Neural-network predictions (not simulated directly).

ML-DFT (r2SCAN) run on film of largely disordered Sc on ZrO2, interfacial oxygen 7 nm⁻² (remark: a learned potential made the glass; this method failed a lab check) finished: effective work function = 3.45 eV
ML-DFT (r2SCAN) run on film of crystalline IrTa on HfSiO4, interfacial oxygen 7 nm⁻² (remark: a learned potential made the glass; this method failed a lab check) finished: effective work function = 5.19 eV
ML-DFT (r2SCAN) run on film of Pd3La on ZrO2 (remark: a learned potential made the glass; this method failed a lab check) finished: effective work function = 4.02 eV
ML-DFT (r2SCAN) run on crystalline HfRe on amorphous SiO2 (remark: a learned potential made the glass; this method failed a lab check) finished: effective work function = 3.76 eV
ML-DFT (r2SCAN) run on film of crystalline AlPt on Al2O3 (remark: a learned potential made the glass; this method failed a lab check) finished: effective work function = 4.37 eV
ML-DFT (r2SCAN) run on Ir3Y on amorphous HfO2 (remark: a learned potential made the glass; this method failed a lab check) finished: effective work function = 3.95 eV
ML-DFT (r2SCAN) run on film of largely disordered AgTl on ZrO2 (remark: a learned potential made the glass; this method failed a lab check) finished: effective work function = 3.93 eV
ML-DFT (r2SCAN) run on film of crystalline Ti3HfN4 on ZrO2 (remark: a learned potential made the glass; this method failed a lab check) finished: effective work function = 3.60 eV
ML-DFT (r2SCAN) run on film of Sc3Bi on Al2O3 (remark: a learned potential made the glass; this method failed a lab check) finished: effective work function = 3.36 eV
ML-DFT (r2SCAN) run on film of Ga3Pd on ZrO2 (remark: a learned potential made the glass; this method failed a lab check) finished: effective work function = 3.93 eV
ML-DFT (r2SCAN) run on film of crystalline Sc3OsC4 on HfO2 (remark: a learned potential made the glass; this method failed a lab check) finished: effective work function = 3.63 eV
ML-DFT (r2SCAN) run on film of Ru3Bi on HfO2 (remark: a learned potential made the glass; this method failed a lab check) finished: effective work function = 4.31 eV
ML-DFT (r2SCAN) run on Si3W on amorphous ZrO2 (remark: a learned potential made the glass; this method failed a lab check) finished: effective work function = 3.93 eV
ML-DFT (r2SCAN) run on film of CoTa on Al2O3, interfacial oxygen 4.5 nm⁻² (remark: a learned potential made the glass; this method failed a lab check) finished: effective work function = 4.29 eV
ML-DFT (r2SCAN) run on film of CoSb on SiO2 (remark: a learned potential made the glass; this method failed a lab check) finished: effective work function = 4.58 eV
ML-DFT (r2SCAN) run on film of crystalline HfBi on ZrO2 (remark: a learned potential made the glass; this method failed a lab check) finished: effective work function = 3.58 eV
ML-DFT (r2SCAN) run on Ti3Ta on amorphous Al2O3 (remark: a learned potential made the glass; this method failed a lab check) finished: effective work function = 3.73 eV
ML-DFT (r2SCAN) run on film of crystalline Ta3TiN4 on HfSiO4, interfacial oxygen 2 nm⁻² (remark: a learned potential made the glass; this method failed a lab check) finished: effective work function = 4.83 eV
ML-DFT (r2SCAN) run on film of largely disordered Al3Y on HfO2, interfacial oxygen 2 nm⁻² (remark: a learned potential made the glass; this method failed a lab check) finished: effective work function = 3.50 eV
ML-DFT (r2SCAN) run on film of Sr3Sc on SiO2 (remark: a learned potential made the glass; this method failed a lab check) finished: effective work function = 2.91 eV
ML-DFT (r2SCAN) run on crystalline NbZrN2 on amorphous Al2O3 (remark: a learned potential made the glass; this method failed a lab check) finished: effective work function = 4.08 eV
ML-DFT (r2SCAN) run on Ru3Cu on amorphous HfO2 (remark: a learned potential made the glass; this method failed a lab check) finished: effective work function = 4.28 eV
ML-DFT (r2SCAN) run on crystalline MgPd on amorphous HfO2 with 2 O/nm² between them (remark: a learned potential made the glass; this method failed a lab check) finished: effective work function = 4.16 eV
ML-DFT (r2SCAN) run on film of crystalline NbAlC2 on HfO2 (remark: a learned potential made the glass; this method failed a lab check) finished: effective work function = 3.66 eV
ML-DFT (r2SCAN) run on film of Nb3W on Al2O3 (remark: a learned potential made the glass; this method failed a lab check) finished: effective work function = 3.88 eV
ML-DFT (r2SCAN) run on film of BeSi on HfO2 (remark: a learned potential made the glass; this method failed a lab check) finished: effective work function = 3.52 eV
ML-DFT (r2SCAN) run on film of RuTi on Al2O3, interfacial oxygen 2 nm⁻² (remark: a learned potential made the glass; this method failed a lab check) finished: effective work function = 4.08 eV
ML-DFT (r2SCAN) run on film of Ta3Rh on SiO2 (remark: a learned potential made the glass; this method failed a lab check) finished: effective work function = 4.08 eV
ML-DFT (r2SCAN) run on crystalline PtBa on amorphous HfO2 (remark: a learned potential made the glass; this method failed a lab check) finished: effective work function = 3.46 eV
ML-DFT (r2SCAN) run on Sr3Ca on amorphous ZrO2 (remark: a learned potential made the glass; this method failed a lab check) finished: effective work function = 3.52 eV
ML-DFT (r2SCAN) run on NiSc on amorphous HfSiO4 (remark: a learned potential made the glass; this method failed a lab check) finished: effective work function = 3.77 eV
ML-DFT (r2SCAN) run on film of largely disordered Tl on HfSiO4, interfacial oxygen 4.5 nm⁻² (remark: a learned potential made the glass; this method failed a lab check) finished: effective work function = 4.94 eV